Ga0.125Al0.875P/ZnS, coherently strained to (001)-oriented GaP was studied in ML-HSE06 + spin-orbit coupling, where its predicted first layer's gap equals 2.2 eV.

Ga0.75In0.25P/In0.25Ga0.75As0.75Sb0.25, coherently strained to (110)-oriented InP was studied in ML-HSE06 + spin-orbit coupling, where its predicted first layer's gap equals 0.9 eV.

Within ML-HSE06 + spin-orbit coupling, InAs0.1875P0.3125Sb0.5/AlSb, coherently strained to (001)-oriented InAs is found to have a predicted first layer's gap of 0.29 eV.

Within ML-HSE06 + spin-orbit coupling, Ge0.75Si0.25/GaP0.875As0.125, coherently strained to (110)-oriented GaAs is found to have a predicted first layer's gap of 0.9 eV.

Ga0.875Al0.125N/Al0.9375In0.0625N, coherently strained to (10−10)-oriented GaN was studied in ML-HSE06 + spin-orbit coupling, where its predicted first layer's gap equals 3.4 eV.

Within ML-HSE06 + spin-orbit coupling, Ga0.9375Al0.0625As/Zn0.3125Mg0.6875S0.625Se0.375, coherently strained to (001)-oriented GaAs is found to have a predicted first layer's gap of 1.4 eV.

MgS/Ga0.625In0.375As, coherently strained to (001)-oriented GaP was studied in ML-HSE06 + spin-orbit coupling, where its predicted first layer's gap equals 4.1 eV.

Within ML-HSE06 + spin-orbit coupling, Ge0.0625Si0.9375/In0.0625Al0.9375As0.3125P0.6875, coherently strained to (110)-oriented GaAs0.25P0.75 is found to have a predicted first layer's gap of 1.2 eV.

Within ML-HSE06 + spin-orbit coupling, In0.125Ga0.875As0.125Sb0.875/In0.625Ga0.375As0.1875Sb0.8125, coherently strained to (001)-oriented GaSb is found to have a predicted first layer's gap of 0.37 eV.

GaP0.3125As0.6875/Ga0.4375Al0.5625As, coherently strained to (110)-oriented Ge was studied in ML-HSE06 + spin-orbit coupling, where its predicted first layer's gap equals 1.5 eV.

GaAs/In0.375Al0.625As0.125P0.875, coherently strained to (110)-oriented GaAs0.7P0.3 was studied in ML-HSE06 + spin-orbit coupling, where its predicted first layer's gap equals 1.4 eV.

Within ML-HSE06 + spin-orbit coupling, CdTe0.0625Se0.9375/Hg0.25Cd0.3125Mg0.4375Se, coherently strained to (001)-oriented InP is found to have a predicted first layer's gap of 1.2 eV.

Within ML-HSE06 + spin-orbit coupling, ZnTe0.3125S0.6875/AlP0.375As0.625, coherently strained to (110)-oriented GaAs is found to have a predicted first layer's gap of 1.9 eV.

AlAs/Si0.1875Ge0.6875Sn0.125, coherently strained to (110)-oriented GaAs was studied in ML-HSE06 + spin-orbit coupling, where its predicted first layer's gap equals 2.0 eV.

Within ML-HSE06 + spin-orbit coupling, In0.5Al0.3125Ga0.1875As/AlAs, coherently strained to (110)-oriented InAs is found to have a predicted first layer's gap of 0.6 eV.

Within ML-HSE06 + spin-orbit coupling, In0.1875Ga0.8125As0.0625Sb0.9375/InAs0.1875P0.8125 on InP(001) is found to have a predicted first layer's gap of 0.46 eV.

Si0.875Sn0.125/Al0.625Ga0.375As on GaAs(001) was studied in ML-HSE06 + spin-orbit coupling, where its predicted first layer's gap equals 0.8 eV.

Within ML-HSE06 + spin-orbit coupling, Al0.5Ga0.5As0.8125Sb0.1875/GaAs on InP(110) is found to have a predicted first layer's gap of 1.2 eV.

Within ML-HSE06 + spin-orbit coupling, In0.0625Al0.3125Ga0.625Sb/Zn0.9375Mg0.0625Te on GaSb(001) is found to have a predicted first layer's gap of 1.0 eV.

Within ML-HSE06 + spin-orbit coupling, GaSb/In0.5625Al0.4375As0.6875Sb0.3125, coherently strained to (001)-oriented InAs is found to have a predicted first layer's gap of 0.6 eV.

Ga0.625Al0.375As/In0.125Ga0.875As0.75P0.25, coherently strained to (001)-oriented GaAs was studied in ML-HSE06 + spin-orbit coupling, where its predicted first layer's gap equals 1.8 eV.

Within ML-HSE06 + spin-orbit coupling, AlSb0.875As0.125/Al0.875Ga0.125As0.1875Sb0.8125, coherently strained to (001)-oriented GaSb is found to have a predicted first layer's gap of 1.5 eV.

Within ML-HSE06 + spin-orbit coupling, Zn0.25Mg0.75S0.4375Te0.5625/MgTe0.5625S0.4375, coherently strained to (001)-oriented CdTe is found to have a predicted first layer's gap of 1.8 eV.

Cd0.5Zn0.5Te/In0.9375Ga0.0625As0.8125P0.1875, coherently strained to (001)-oriented MgS0.125Te0.875 was studied in ML-HSE06 + spin-orbit coupling, where its predicted first layer's gap equals 1.5 eV.

Ga0.3125Al0.6875P/AlP0.8125As0.1875, coherently strained to (001)-oriented GaP was studied in ML-HSE06 + spin-orbit coupling, where its predicted first layer's gap equals 2.2 eV.

In0.8125Ga0.1875As0.5P0.5/Ga0.25Al0.75Sb, coherently strained to (001)-oriented InP was studied in ML-HSE06 + spin-orbit coupling, where its predicted first layer's gap equals 0.9 eV.

Within ML-HSE06 + spin-orbit coupling, InP/Ge0.6875Si0.3125, coherently strained to (110)-oriented Ge is found to have a predicted first layer's gap of 1.3 eV.

AlSb/In0.875Al0.125As on GaAs0.25Sb0.75(110) was studied in ML-HSE06 + spin-orbit coupling, where its predicted first layer's gap equals 1.1 eV.

MgSe/ZnTe0.625S0.375, coherently strained to (110)-oriented GaAs was studied in ML-HSE06 + spin-orbit coupling, where its predicted first layer's gap equals 3.2 eV.

In0.5625Al0.3125Ga0.125As/Al0.0625Ga0.9375As0.875P0.125, coherently strained to (001)-oriented In0.25Ga0.75As was studied in ML-HSE06 + spin-orbit coupling, where its predicted first layer's gap equals 1.1 eV.

Within ML-HSE06 + spin-orbit coupling, GaP0.8125As0.1875/Ga0.625Al0.375As, coherently strained to (001)-oriented Si0.5Ge0.5 is found to have a predicted first layer's gap of 1.8 eV.

Within ML-HSE06 + spin-orbit coupling, GaSb/Al0.75In0.25Sb, coherently strained to (001)-oriented AlAs0.25Sb0.75 is found to have a predicted first layer's gap of 0.6 eV.